Values estimated by a neural network.

| Crystal | Space group | Functional | Result |
|---|---|---|---|
| Ca6Mg2Ru8Sc3Ti | P3m1 | ML-r2SCAN | bulk modulus B 66 GPa |
| Ag3Zn(0001) surface | P63/mmc | an ML model of the study of adsorption in HSE06 (starting from r2SCAN's structures) | CO adsorption energy (HSE06) -0.1 eV |